Surrogate-model predictions

* monoclinic HfO2, substitutional Be on the Hf sublattice next to P in place of one Hf atom: surrogate HSE06 Fermi-level-dependent binding energy at the conduction band's bottom -0.48 eV